Neural-network predictions (not calculations):

We ran ML-DD-RSH-CAM on interstitial hydrogen (H_i) in Pt2RbS3 (R-3m, no. 166) (remark: further charges may be stable) and found that its donor level (+/0) above Ev is 1.23 eV.
When an indium interstitial (In_i) in In3GaP4 (P-43m, no. 215) is calculated with ML-hybrid DFT (HSE06) (remark: further charges may be stable), the donor level (+/0) above Ev is 1.58 eV.
When Mo on Nd's site in RbNdMo2O8 (Pbcn) is calculated with ML-DD-RSH-CAM (remark: further charges may be stable; 4f levels left out), the donor level (+/0) above Ev is 4.14 eV.
We ran ML-DD-RSH-CAM on a hydrogen atom occupying a nitrogen lattice site (H_N) in wurtzite-derived Mg2PN3 (remark: further charges may be stable) and found that its donor level (+/0) above Ev is 3.73 eV.
When an arsenic vacancy (V_As) in potassium metaarsenate (P-1, no. 2) is calculated with ML-hybrid DFT (HSE06) (remark: further charges may be stable), the donor level (+/0) above Ev is 2.00 eV.
We ran ML-r²SCAN with HSE06 band edges on Ba on In's site in InAlP2 (P-4m2) (remark: further charges may be stable) and found that its donor level (+/0) above Ev is 0.31 eV.
When sulfur on the lanthanum site (S_La) in La2LiSbS5 (Pnma, no. 62) is calculated with ML-r²SCAN+rVV10 with HSE06 band edges (remark: further charges may be stable), the donor level (+/0) above Ev is 0.63 eV.
When F on S's site in SiS2 (I-42d) is calculated with ML-r²SCAN with HSE06 band edges (remark: further charges may be stable), the donor level (+/0) above Ev is 2.13 eV.
When interstitial Cs in Cs2TeO4 (I4/mmm) is calculated with ML-hybrid DFT (HSE06) (remark: further charges may be stable), the donor level (+/0) above Ev is 3.09 eV.
We ran ML-r²SCAN with HSE06 band edges on a zirconium atom occupying an yttrium lattice site (Zr_Y) in YBaKSi2O7 (P21/c, no. 14) (remark: further charges may be stable) and found that its donor level (+/0) above Ev is 5.67 eV.
When a chlorine atom occupying an oxygen lattice site (Cl_O) in Bi2O6Se (Ccce, no. 68) is calculated with ML-hybrid DFT (HSE06) (remark: further charges may be stable), the donor level (+/0) above Ev is 2.36 eV.
When a carbon vacancy (V_C) in calcium carbide (I4/mmm, no. 139) is calculated with ML-hybrid DFT (HSE06) (remark: further charges may be stable), the donor level (+/0) above Ev is 1.68 eV.
We ran ML-DD-RSH-CAM on W on Nb's site in Mg2NbN3 (C2/c) (remark: further charges may be stable) and found that its donor level (+/0) above Ev is 2.17 eV.
We ran ML-r²SCAN with HSE06 band edges on a nitrogen atom occupying an oxygen lattice site (N_O) in boron trioxide (Cmc21, no. 36) (remark: further charges may be stable) and found that its donor level (+/0) above Ev is 1.58 eV.
We ran ML-hybrid DFT (HSE06) on an aluminum atom occupying a beryllium lattice site (Al_Be) in BeCdSe2 (P-1, no. 2) (remark: further charges may be stable) and found that its donor level (+/0) above Ev is 2.61 eV.
We ran ML-r²SCAN with HSE06 band edges on a boron vacancy (V_B) in Ba2Sc2B4O11 (C2/c, no. 15) (remark: further charges may be stable) and found that its donor level (+/0) above Ev is 1.58 eV.
We ran ML-DD-RSH-CAM on a sulfur atom occupying a phosphorus lattice site (S_P) in SnAu3P7 (P21/m, no. 11) (remark: further charges may be stable) and found that its donor level (+/0) above Ev is 0.40 eV.
When Ge vacancy in LiScGe2O6 (C2/c) is calculated with ML-r²SCAN with HSE06 band edges (remark: further charges may be stable), the donor level (+/0) above Ev is 1.83 eV.
We ran ML-r²SCAN with HSE06 band edges on a hydrogen atom occupying an oxygen lattice site (H_O) in LiGeBO4 (I-4, no. 82) (remark: further charges may be stable) and found that its donor level (+/0) above Ev is 4.41 eV.
When Ti on Y's site in Y3PSe3S (Cm) is calculated with ML-hybrid DFT (HSE06) (remark: further charges may be stable), the donor level (+/0) above Ev is 0.58 eV.
We ran ML-r²SCAN with HSE06 band edges on a fluorine atom occupying a tellurium lattice site (F_Te) in Ag6W3O20Te4 (C2/c, no. 15) (remark: further charges may be stable) and found that its donor level (+/0) above Ev is 0.69 eV.
We ran ML-DD-RSH-CAM on a carbon atom occupying a nitrogen lattice site (C_N) in Ga3In2N5 (P21, no. 4) (remark: further charges may be stable) and found that its donor level (+/0) above Ev is 0.40 eV.
When a magnesium atom occupying a sodium lattice site (Mg_Na) in PbNaB5O9 (P21/c, no. 14) is calculated with ML-r²SCAN with HSE06 band edges (remark: further charges may be stable), the donor level (+/0) above Ev is 4.49 eV.
We ran ML-r²SCAN with HSE06 band edges on a chlorine interstitial (Cl_i) in uranyl chloride (Pnma, no. 62) (remark: further charges may be stable) and found that its donor level (+/0) above Ev is 1.72 eV.
We ran ML-r²SCAN with HSE06 band edges on interstitial O in CaTiTeO6 (P312) (remark: further charges may be stable) and found that its donor level (+/0) above Ev is 1.62 eV.
We ran ML-r²SCAN with HSE06 band edges on an oxygen atom occupying a fluorine lattice site (O_F) in ZnSrF4 (I41/a, no. 88) (remark: further charges may be stable) and found that its donor level (+/0) above Ev is 1.70 eV.
When a niobium atom occupying a zirconium lattice site (Nb_Zr) in ZrBaN2 (P4/nmm, no. 129) is calculated with ML-r²SCAN with HSE06 band edges (remark: further charges may be stable), the donor level (+/0) above Ev is 2.08 eV.
We ran ML-hybrid DFT (HSE06) on Gd on Ca's site in Ca4GeP4 (P42/nmc) (remark: further charges may be stable; 4f levels left out) and found that its donor level (+/0) above Ev is 0.78 eV.
When nitrogen on the lithium site (N_Li) in lithium nitrate (P4332, no. 212) is calculated with ML-r²SCAN with HSE06 band edges (remark: further charges may be stable), the donor level (+/0) above Ev is 2.26 eV.
When Cl on O's site in La3SbO3 (C2/m) is calculated with ML-hybrid DFT (HSE06) (remark: further charges may be stable), the donor level (+/0) above Ev is 0.52 eV.
When interstitial H in Os2Si3 (Pbcn) is calculated with ML-hybrid DFT (HSE06) (remark: further charges may be stable), the donor level (+/0) above Ev is 1.47 eV.
We ran ML-hybrid DFT (HSE06) on arsenic on the rubidium site (As_Rb) in HfRbAsSe (P21/m, no. 11) (remark: further charges may be stable) and found that its donor level (+/0) above Ev is 0.30 eV.